Neural-network predictions for possibly hypothetical materials (not calculations):

Formula  Symmetry  Case  Functional  E_vac − E_VBM [eV]
GdNbSe4  C2/c  (010) surface, from the bulk band edges  ML-hybrid DFT (HSE06)  6.14
(0 0 1) K7Co7O16 surface  P-4, No. 81  from the bulk band edges  ML-r²SCAN+U  4.25
(0 1 0) ScMoN3 surface  C2/c, No. 15  from the bulk band edges  ML-DFT (r2SCAN)  6.19
Al2MoF10  P-1  (100) surface, from the bulk band edges  ML-r²SCAN+U+rVV10  9.02
LaScMoO6  P312  (0001) surface, from the bulk band edges  ML-DFT (r2SCAN)  5.42
Ag5AlS4  Pc  (001) surface, from the bulk band edges  ML-DFT (r2SCAN)  5.58
(0 0 1) ZnGa2HfS6 surface  P-1, No. 2  from the bulk band edges  ML-hybrid DFT (HSE06)  6.63
(1 0 0) Mg2SiS4 surface  Fd-3m, No. 227  from the bulk band edges  ML-hybrid DFT (HSE06)  7.19
(0 1 0) Ga2AlAsTe3 surface  Cm, No. 8  from the bulk band edges  ML-hybrid DFT (HSE06)  5.04
(0 1 0) C13H12S2 surface  P21212, No. 18  from the bulk band edges  ML-hybrid DFT (HSE06)  5.31
(0 0 1) KRbAu2F8 surface  P-1, No. 2  from the bulk band edges  ML-DFT (r2SCAN)  6.99
(1 1 0) RbBiO2 surface  C2/c, No. 15  from the bulk band edges  ML-hybrid DFT (HSE06)  3.95
(1 1 0) Al(OH)2N·2H2O surface  C2/c, No. 15  from the bulk band edges  ML-r²SCAN+rVV10  6.63
(1 2 2) Ti2BrN2Cl surface  P1, No. 1  from the bulk band edges  ML-hybrid DFT (HSE06)  7.16
Zr2TiO6  Pc  (001) surface, from the bulk band edges  ML-hybrid DFT (HSE06)  8.61
Sr2MgSi2O7  Pm  (111) surface, from the bulk band edges  ML-DFT (r2SCAN)  6.44
Rb2WF8  Imm2  (001) surface, from the bulk band edges  ML-hybrid DFT (HSE06)  9.64
Ba5B4TeO14  P4/mnc  (101) surface, from the bulk band edges  ML-DFT (r2SCAN)  5.38
(0 1 6) SrCaThTe4 surface  P2/m, No. 10  from the bulk band edges  ML-hybrid DFT (HSE06)  5.31
(10-10) Rb4Na35P14Pb9Au7 surface  P63/mmc, No. 194  from the bulk band edges  ML-hybrid DFT (HSE06)  2.82
(2 1 0) CsAl(SO4)2 surface  P-3, No. 147  from the bulk band edges  ML-r²SCAN+U  8.35
KInO2  C2/c  (010) surface, from the bulk band edges  ML-hybrid DFT (HSE06)  5.13
InAlO3  Pnma  (210) surface, from the bulk band edges  ML-hybrid DFT (HSE06)  8.05
(1 0 2) AgAlTeSe surface  I212121, No. 24  from the bulk band edges  ML-r²SCAN+rVV10  5.69